Estimates, from a fitted model

# ML-estimated room-temperature thermal conductivity [W/(cm K)]; ML-estimated bulk modulus [GPa]; ML-estimated linear thermal expansion coefficient [10⁻⁶/K]; ML-estimated melting point T_m [K]; ML-estimated characteristic Debye temperature [K]
barium calcium tin oxide (Ba0.18Ca0.82SnO3) | 0.0327, 166, 9, 2124, 543
gadolinium magnesium silver telluride (GdMg3AgTe5) | 0.0082, 40.4, 12, 1336, 195
YbH4N3O11 (P-1, No. 2) | 0.0198, 25.9, 21, 564, 302
H4C6SI2 | 0.0216, 9.5, 29, 514, 168
Ir0.7Mo0.3 intermetallic | 0.389, 338, 6.3, 2543, 440
HfBi9Br3O14 | 0.0082, 52, 16, 1220, 213
SSbY | 0.144, 76, 14, 1757, 294
rubidium silver telluride (RbAgTe) | 0.0103, 24.5, 27, 1072, 159
Cs3Na3As2S8 | 0.0079, 18.6, 30, 867, 176
R3 BaAl2SnS6 | 0.0086, 34.4, 11, 1303, 259
F8Li1.4LuRb0.6Y | 0.0265, 72, 16, 1157, 348
CrIn2Sb2 | 0.0169, 50.0, 14, 899, 182
ytterbium thallium germanide (YbTl3Ge3) | 0.107, 47.3, 17, 709, 151
LaBe2I2 | 0.082, 36.7, 18, 1362, 209
CeOSbTe2 | 0.0073, 49.4, 17, 1275, 179
Mg2Ge0.49Si0.51 | 0.0409, 54, 13, 1338, 522
TiC0.1485N0.8415 | 0.483, 294, 9, 3119, 884
Zn0.986Sb0.259Te0.6795O0.0755 | 0.0221, 55, 10, 1265, 231
SrFPbCrS3 (P4/nmm, No. 129) | 0.0099, 54, 15, 1371, 255
In2Ti2O7 | 0.0246, 207, 9, 1795, 530
DyTm2BrO4 | 0.0321, 98, 10, 2291, 314
Se0.9S0.1 | 0.0108, 14.8, 31, 467, 153
P-421m SnS3 | 0.0268, 27.4, 14, 872, 233
scandium silver sulfide (ScAgS2) | 0.0137, 69, 13, 1510, 264
LiAg2I3 | 0.00215, 17.7, 26, 623, 106
cadmium beryllium selenide (Cd0.8Be0.2Se) (F-43m, No. 216) | 0.0245, 59, 5.9, 1405, 206
BaCu0.05Mn0.95Sb2 | 0.0187, 41.0, 15, 1323, 214
IAlO4 | 0.0204, 40.7, 19, 934, 332
yttrium copper sulfide (Y2CuS4) | 0.0192, 76, 9, 1602, 294
La4Li3Fe4BrO11 | 0.0226, 106, 13, 1682, 390
Fm-3m Sr6Hf0.2Zr0.8O8 | 0.0247, 95, 12, 2419, 422
FeSi2Se5 | 0.0268, 31.2, 12, 1068, 206